Surrogate-model predictions

With ML-HSE06, we obtain for the B_Ga-Li_i complex in β-Ga2O3 (C2/m) a binding energy (positive if they attract) (Fermi level at the host's own trapped hole's level) of 0.16 eV.